Surrogate-model predictions

A complex of a N interstitial and interstitial Be (N_i–Be_i) in wurtzite GaN was studied in ML-estimated HSE06, where its E_bind for Fermi energy at mid-gap (positive if bound) equals 1.26 eV. Within ML-predicted HSE06, a complex of a substitutional S impurity at the O site and a substitutional Be impurity at the Al site (SO–BeAl) in theta-Al2O3 is found to have an E_bind for (Be_Al-S_O)^3+ from Be_Al^+ + S_O^2+ (positive if bound) of 2.9 eV. A complex of a substitutional S impurity at the O site and a substitutional Br impurity at the O site (SO–BrO) in bixbyite In2O3 in Ia-3, no. 206 was studied in estimated HSE06 (remark: shallow levels aren't counted), where its charge-state transition level (3+/+) referenced to the VBM equals 1.32 eV. Within ML-estimated HSE06, a complex of interstitial Fe and a substitutional F impurity at the O site (Fe_i–F_O) in polar orthorhombic HfO2 in Pca2_1, no. 29 is found to have an E_bind for neutral defects (positive if bound) of 0.65 eV. S migration by the interstitial mechanism in Y2O3 in Ia-3 (bixbyite, charge +2) was studied in estimated r2SCAN, where its migration barrier equals 1.77 eV. Vacancy-assisted diffusion of substitutional La on Zn sites in zincblende ZnS (q=-1) was studied in ML-HSE06, where its migration barrier equals 1.76 eV. A complex of a N interstitial and an Al monovacancy (N_i–V_Al) in wurtzite AlN was studied in ML-predicted HSE06, where its E_bind for (V_Al-N_i)^3+ from V_Al^+ + N_i^2+ (positive if bound) equals 3.5 eV. A complex of a substitutional K impurity at the Si site and a substitutional Al impurity at the Si site (KSi–AlSi) in alpha-quartz SiO2 was studied in surrogate HSE06, where its E_bind for Fermi energy at the valence band edge (positive if bound) equals 1.85 eV. C on O's site next to Fe on Ti's site in anatase TiO2 in I41/amd was studied in ML-estimated HSE06 (remark: shallow levels aren't counted), where its charge-state transition level (2-/3-) referenced to the VBM equals 3.6 eV. A complex of interstitial Mn and substitutional Pd (Mn_i–Pd_Si) in diamond cubic Si in Fd-3m, no. 227 was studied in estimated HSE06 (remark: shallow levels aren't counted), where its charge-state transition level (+/0) under the CBM equals 0.45 eV. Within ML-HSE06, interstitial Pd diffusion in zincblende CdTe (q=+1) is found to have a migration barrier of 0.29 eV. A complex of a substitutional Zr impurity at the B site and a substitutional Sn impurity at the B site (ZrB–SnB) in c-BAs was studied in ML-HSE06, where its E_bind for (Sn_B-Zr_B)^2+ from Sn_B^+ + Zr_B^+ (positive if bound) equals -0.48 eV. Zr migration by the interstitial mechanism in YF3 in Pnma (orthorhombic, charge +4) was studied in ML-predicted r2SCAN, where its migration barrier equals 2.29 eV. Within ML-predicted HSE06, a complex of interstitial vanadium and interstitial K in CuAu-type InGaAs2 (compositionally ordered alloy) (remark: shallow levels aren't counted) is found to have a charge-state transition level (3+/2+) referenced to the VBM of 0.02 eV. Within ML-predicted HSE06, Be on Si's site next to Se on Si's site in 4H-SiC in P63mc is found to have an E_bind for neutral defects (positive if bound) of 4.71 eV. A complex of a substitutional Si impurity at the O site and a substitutional Se impurity at the O site (SiO–SeO) in bixbyite Sc2O3 was studied in ML-predicted HSE06 (remark: shallow levels aren't counted), where its charge-state transition level (8+/6+) referenced to the VBM equals 0.36 eV. Within estimated r2SCAN, Br migration by the vacancy mechanism in ZrN in Fm-3m (rock-salt, on Zr's site, paired with a vacancy of Zr) is found to have a migration barrier of 3.36 eV. Within ML-predicted HSE06, a complex of interstitial Na and substitutional As (Na_i–As_Ge) in diamond-cubic Ge in Fd-3m, no. 227 is found to have an E_bind for (As_Ge-Na_i)^0 from As_Ge^+ + Na_i^+ + 2 e⁻ (positive if bound) of 0.11 eV. Within estimated HSE06, Sn on Si's site next to interstitial H in β-Si3N4 in P63/m is found to have an E_bind for (Sn_Si-H_i)^3- from Sn_Si^2- + H_i^- (positive if bound) of -0.71 eV. A complex of a substitutional Na impurity at the Zr site and a substitutional F impurity at the O site (NaZr–FO) in monoclinic ZrO2 in P2_1/c, no. 14 was studied in estimated HSE06, where its E_bind for (F_O-Na_Zr)^2+ from F_O^+ + Na_Zr^+ (positive if bound) equals 0.33 eV. Within estimated HSE06, Si on Ca's site next to interstitial Cr in CaF2 in Fm-3m is found to have an E_bind for (Si_Ca-Cr_i)^0 from Si_Ca^0 + Cr_i^0 (positive if bound) of 1.97 eV. Te on Se's site next to interstitial Ni in zinc-blende ZnSe in F-43m was studied in ML-HSE06, where its E_bind for (Te_Se-Ni_i)^+ from Te_Se^0 + Ni_i^+ (positive if bound) equals 0.19 eV. A complex of interstitial N and substitutional O (N_i–O_C) in C in Fd-3m, no. 227 was studied in ML-HSE06 (remark: shallow levels aren't counted), where its charge-state transition level (+/0) referenced to the VBM equals 1.8 eV. Interstitial H next to interstitial Zn in wurtzite ZnO in P63mc was studied in ML-HSE06, where its E_bind for Fermi energy at mid-gap (positive if bound) equals -0.88 eV. Within estimated HSE06, a complex of a substitutional Si impurity at the O site and a substitutional B impurity at the Ga site (SiO–BGa) in β-Ga2O3 in C2/m, no. 12 is found to have an E_bind for neutral defects (positive if bound) of 1.12 eV. Within ML-estimated HSE06, a complex of a substitutional Zr impurity at the La site and a substitutional Cu impurity at the La site (ZrLa–CuLa) in hexagonal La2O3 in P-3m1, no. 164 (remark: shallow levels aren't counted) is found to have a charge-state transition level (-/3-) referenced to the VBM of 4.91 eV. C migration by the interstitial mechanism in BeO in P63mc (wurtzite, charge 0) was studied in ML-predicted r2SCAN, where its migration barrier equals 1.56 eV. A complex of a substitutional Sr impurity at the Ga site and a substitutional Si impurity at the Ga site (SrGa–SiGa) in zincblende GaP was studied in ML-HSE06, where its E_bind for Fermi energy at mid-gap (positive if bound) equals 0.52 eV. Interstitial Co diffusion in zincblende BN (q=+3) was studied in surrogate HSE06, where its migration barrier equals 3.4 eV. A complex of a substitutional C impurity at the O site and a substitutional Be impurity at the Zr site (CO–BeZr) in HfZrO4 in Pc, no. 7 (compositionally ordered alloy) was studied in ML-HSE06, where its E_bind for Fermi energy at mid-gap (positive if bound) equals 4.15 eV. Interstitial Hf diffusion in zincblende GaSb (q=0) was studied in surrogate HSE06, where its migration barrier equals 1.48 eV. Within estimated HSE06, a complex of a substitutional Y impurity at the Sn site and a substitutional Be impurity at the Sn site (YSn–BeSn) in alpha-SnO in P4/nmm, no. 129 is found to have an E_bind for Fermi energy at the valence band edge (positive if bound) of 0.32 eV.